Rough figures, taken from calculations and perturbed at random

With approximate HSE, we obtain for a Cuᵢ-C(O) pair in baddeleyite-type hafnium(IV) oxide (remark: the host may rearrange around C_O–Cu_i(+4); a level of C_O–Cu_i may be missing) a (+4/0) defect level above the top of the valence band of 2.53 eV.

Calculations on a Hᵢ-V(O) pair in sapphire (aluminum(III) oxide) with approximate HSE (remark: the atom fills the vacancy) yield a (+3/+1) defect level above the top of the valence band of 2.68 eV.